Surrogate-model predictions.

Within ML-r²SCAN, Nb5Si3 on InGaP2(110) is found to have a specific interfacial energy of 0.9 J m⁻².

a-Ge0.5Ta0.5O1.37N0.59 deposited on gallium nitride was studied in ML-r²SCAN with hybrid band edges (remark: a learned potential made the glass; this method failed a lab check), where its ΔE_c (barrier for electrons) equals 0.9 eV.

potassium chloride (100) [Fm-3m]/Ba2ZnN2(001) [I4/mmm] was studied in ML-r²SCAN+rVV10 with HSE06 band edges, where its hole barrier from KCl into Ba2ZnN2 equals -4.5 eV.

Within ML-r²SCAN, the (010) Ra2BN2Cl surface [No. 19] is found to have a surface energy per unit area of 0.5 J m⁻².

CaCdSe2 [No. 156] was studied in ML-r²SCAN+rVV10, where its bulk elastic modulus equals 45 GPa.

Within ML-r²SCAN+rVV10, a neutral Se vacancy in AgSbSe2 [C2/c] (Se-rich) is found to have a formation energy of 1.4 eV.

Within ML-r²SCAN, the (101) Co4Ni3 surface [No. 139] is found to have a work function φ of 4.5 eV.

Within ML-r²SCAN, quasi-harmonic to first order, ordered Mg0.5Zn0.5CuPt2O6 [No. 11] is found to have a mean linear thermal expansion coefficient at 300 K from r2SCAN of 6 10⁻⁶/K.

the (10-14) PrAgTeS surface [No. 166] (from the bulk band edges) was studied in ML-HSE06 (remark: 4f levels left out), where its valence band maximum below the vacuum level equals 5.3 eV.

a Ta3Sb/SiGe(001) Schottky junction was studied in ML-r²SCAN with HSE06 band edges (remark: this method failed a lab check), where its n-type barrier height equals 0.6 eV.

Within ML-r²SCAN, a Vac_Hg^{×} center in Ir5NiIn2Hg2 [No. 51] (Hg-rich growth conditions) is found to have a formation energy of 0.7 eV.

A Sn_Sb center in AgCu2SbS4 [No. 121] (in the growth regime where the defect forms most readily) was studied in ML-r²SCAN with HSE06 band edges (remark: further charges may be stable), where its formation energy for E_F in the middle of the band gap equals 0.4 eV.

Within ML-r²SCAN, the interface between crystalline Ta3TiN4 and a-HfO2 (remark: a learned potential made the glass; this method failed a lab check) is found to have an effective work function of 4.7 eV.

The (10-17) surface of ThTi2Mo9 [R-3m] was studied in ML-r²SCAN, where its surface energy per unit area equals 2.6 J m⁻².

CaGa3Cu2Ge2Ir [No. 8] was studied in ML-r²SCAN, where its enthalpy of formation equals -0.3 eV atom⁻¹.

Within ML-r²SCAN with hybrid band edges, a-ZnO0.73N0.18 deposited on gallium nitride (remark: a learned potential made the glass; this method failed a lab check) is found to have a ΔE_c (barrier for electrons) of -0.8 eV.

the (102) AlHf3N2 surface [No. 123] was studied in ML-GGA-PBEsol, where its work function φ equals 3.5 eV.

A N_Te center in HgBeTe2 [No. 122] was studied in ML-r²SCAN+rVV10 with HSE06 band edges (remark: further charges may be stable), where its ε(0/-) − E_v equals 0.0 eV.

Within ML-r²SCAN, the (112) surface of PbSm2ZrO7 [P-4m2] is found to have a surface energy per unit area of 1.1 J m⁻².

BaNi4O8 [R-3m] was studied in ML-r²SCAN+U, with HSE06's ε∞, where its static k value equals 11.

Within ML-r²SCAN, B8SbO4(AsO4)7 [No. 121] is found to have a shear modulus of 46 GPa.

CuB7SbP2O16 [No. 14] was studied in ML-r²SCAN (remark: without LO-TO splitting), where its highest phonon wavenumber at q = 0 (without LO–TO splitting) equals 1603 cm⁻¹.

Within an ML model of the study of a defect (r²SCAN, against HSE06's band edges), a Br_i center in yttrium niobate [No. 13] (remark: further charges may be stable) is found to have a formation energy of the defect with the Fermi level at mid-gap, under growth conditions that favour it of 6.3 eV.

the (001) Ca6Ag2Ga surface [No. 69] was studied in ML-r²SCAN, where its surface energy per unit area equals 0.6 J m⁻².